# Learned estimates of DFT results for possibly hypothetical materials (not calculations)

Compound  Space group  Theory  Remark  Result
InxAl1−xAs (x = 0.75)/In0.6875Al0.1875Ga0.125As heterojunction on a (110) In0.875Al0.125P substrate  -  ML-HSE06 + spin-orbit coupling  this method failed a lab check  hole barrier from the first layer into the second 0.00 eV
Na3Al5S4  R-3m  ML-r2SCAN meta-GGA  -  bulk modulus 42.1 GPa
Se0.66Ga0.34 glass  -  ML-r²SCAN+rVV10  a learned potential made the glass  density 4.63 g/cm³
orthorhombic In1 Mn4 Pt5 Ru5  Pmna, No. 53  ML-r2SCAN meta-GGA  -  predicted band gap 0.00 eV